Pt(001) on BaF2(111) (fluorite structure) | ML-r2SCAN+rVV10 with HSE06 band edges | electron barrier: 4.5 eV
Cd(0001) on GeO2(110) (rutile structure) | ML-r2SCAN+rVV10 with HSE06 band edges | electron barrier: 0.2 eV
film of cadmium (0001) on magnesium fluoride (101) | ML-r2SCAN+rVV10 with HSE06 band edges | electron barrier: 2.6 eV
film of rhenium (0001) on BaO-terminated barium titanate (001) | ML-r2SCAN+rVV10 with HSE06 band edges | electron barrier: 2.0 eV
film of palladium (111) on lanthanum gallate (100) | ML-r2SCAN+rVV10 with HSE06 band edges | electron barrier: 2.6 eV
Pt(001) on C(110) (diamond structure) | ML-r2SCAN+rVV10 with HSE06 band edges | electron barrier: 4.0 eV
film of rhodium (001) on corundum-type gallium oxide (01−12) | ML-r2SCAN+rVV10 with HSE06 band edges | electron barrier: 1.6 eV
Rh(111) on BaO(110) (rock salt structure) | ML-r2SCAN+rVV10 with HSE06 band edges | electron barrier: 1.1 eV
film of rhenium (0001) on boron oxide (01−11) | ML-r2SCAN+rVV10 with HSE06 band edges | electron barrier: 3.4 eV
film of palladium (111) on magnesium silicon nitride (100) | ML-r2SCAN+rVV10 with HSE06 band edges | electron barrier: 3.6 eV
film of osmium (0001) on copper aluminum oxide (01−12) | ML-r2SCAN+rVV10 with HSE06 band edges | electron barrier: 2.0 eV
film of cadmium (0001) on potassium chloride (001) | ML-r2SCAN+rVV10 with HSE06 band edges | electron barrier: 2.8 eV
film of silver (111) on strontium fluoride (110) | ML-r2SCAN+rVV10 with HSE06 band edges | electron barrier: 4.3 eV
film of platinum (001) on lead fluoride (111) | ML-r2SCAN+rVV10 with HSE06 band edges | electron barrier: 3.2 eV
film of lead (001) on yttrium tantalate (010) | ML-r2SCAN+rVV10 with HSE06 band edges | electron barrier: 1.1 eV
Co(0001) on Sc2O3(110) (bixbyite structure) | ML-r2SCAN+rVV10 with HSE06 band edges | electron barrier: 2.2 eV
film of iron (110) on bismuth oxychloride (001) | ML-r2SCAN+rVV10 with HSE06 band edges | electron barrier: -0.2 eV
Cr(110) on Li2O(111) (antifluorite structure) | ML-r2SCAN+rVV10 with HSE06 band edges | electron barrier: 5.0 eV
Pt(111) on LaPO4(001) (monazite structure) | ML-r2SCAN+rVV10 with HSE06 band edges | electron barrier: 4.2 eV
Pd(001) on WO3(−101) (monoclinic tungsten trioxide structure) | ML-r2SCAN+rVV10 with HSE06 band edges | electron barrier: 0.1 eV
film of silver (111) on niobium pentoxide (111) | ML-r2SCAN+rVV10 with HSE06 band edges | electron barrier: 0.5 eV
film of cobalt aluminide (110) on aluminum fluoride (11−20) | ML-r2SCAN+rVV10 with HSE06 band edges | electron barrier: 2.3 eV
film of yttrium (0001) on zinc oxide (11−20) | ML-r2SCAN+rVV10 with HSE06 band edges | electron barrier: -0.2 eV
film of antimony (0001) on tungsten trioxide (001) | ML-r2SCAN+rVV10 with HSE06 band edges | electron barrier: 0.4 eV